Estimated by a model fitted to DFT

* BN in P63/mmc, Au migration by the interstitial mechanism, hexagonal, charge 0: surrogate r2SCAN long-range migration barrier 0.24 eV
* monoclinic ZrO2 in P21/c, 1NN complex of substitutional Ba on the Zr site with substitutional Hf on the Zr site: estimated HSE06 pair binding energy at total charge +1 0 eV
* anatase TiO2, 0 state of the Si_O–V_O complex: ML-estimated HSE06 migration barrier 2.31 eV
* β-Si3N4, N monovacancy directly beside Se on the N sublattice: ML-estimated HSE06 (remark: shallow levels aren't counted) -1/-2 thermodynamic level (from VBM) 4.59 eV
* tetragonal SrTiO3 in I4/mcm, Li at an interstitial site with substitutional Li on the Ti site as its nearest neighbour: ML-predicted HSE06 (remark: shallow levels aren't counted) ε(0/-2) measured down from the conduction band edge 2.37 eV
* hexagonal La$_{2}$O$_{3}$ in P-3m1, #164, pair made of a Si substitutional on La and interstitial vanadium: estimated hybrid DFT (HSE06) binding energy for neutral pair from neutral constituents (positive means attraction) 1.56 eV
* germanium, H_i defect paired with one Ni atom in an interstitial position at nearest-neighbour distance: estimated HSE06 neutral binding energy 0.47 eV
* SiC in P63mc, migration of interstitial Nb, 4H, charge 0: ML-predicted r2SCAN migration barrier 2.29 eV
* zinc-blende GaAs, La_Ga-Ta_Ga pair: ML-predicted HSE06 energy released by the reaction La_Ga(0) + Ta_Ga(+2) → La_Ga–Ta_Ga(+2) 0.11 eV
* α-quartz SiO2, complex of Sr in place of one Si atom and Zn substituting for Si: surrogate HSE06 binding energy (positive if they attract) (Sr_Si(0) + Zn_Si(-1) → Sr_Si–Zn_Si(-1)) 2.08 eV
* ferroelectric orthorhombic HfO2, single Lu atom replacing Hf and Lu on the Hf sublattice on neighbouring sites: ML-estimated HSE06 defect-pair binding energy for Lu_Hf(0) + Lu_Hf(+1) → Lu_Hf–Lu_Hf(+1) 0.75 eV
* rutile SnO2, -1 state of the interstitial N atom: ML-estimated r2SCAN energy barrier for diffusion (excluding formation) 1.43 eV
* α-GaN, N interstitial paired with an interstitial F atom at nearest-neighbour distance: ML-HSE06 binding energy (positive if they attract) (F_i(-1) + N_i(+1) → F_i–N_i(0)) 1.08 eV
* sapphire (Al2O3), Ba on Al's site next to Fe on Al's site: ML-predicted HSE06 (remark: shallow levels aren't counted) transition level above valence band (+2/+1) 0.72 eV
* BeO in P63mc, Fe interstitial, q = +2, wurtzite: ML-r2SCAN migration barrier 1.43 eV
* zincite (ZnO), Na_Zn substitutional defect adjacent to substitutional P on the O site: ML-HSE06 complex binding energy with E_F at the valence band's top 4.45 eV
* Hf0.5Zr0.5O2 in hafnia's polar orthorhombic form, with Hf and Zr in alternate (001) planes, first-neighbour pair formed by Be at a site normally held by Hf and a single B atom replacing Zr: surrogate HSE06 (remark: shallow levels aren't counted) (-3/-5) level measured from the valence band maximum 5.54 eV
* TaC in Fm-3m, potassium migration by the vacancy mechanism, rock-salt, on Ta's site, paired with a vacancy of Ta: ML-r2SCAN hopping barrier for long-range diffusion 4.82 eV
* beta-Ga2O3 in C2/m, Zn on Ga's site next to interstitial F: ML-HSE06 charge-conserving binding energy for Zn_Ga(+1) + F_i(0) → Zn_Ga–F_i(+1) 0.51 eV
* NiSi in Pnma, Pd_Si bound to a nearest-neighbour Si vacancy, orthorhombic: surrogate r2SCAN migration barrier 1.76 eV
* bixbyite Sc2O3, lithium on the scandium site beside a barium atom occupying a scandium site: estimated HSE06 complex binding energy with E_F at the conduction band's bottom -0.03 eV
* silicon, Cl at a site normally held by Si paired with Sb at a site normally held by Si at nearest-neighbour distance: ML-HSE06 binding energy, neutral complex from neutral partners 1.23 eV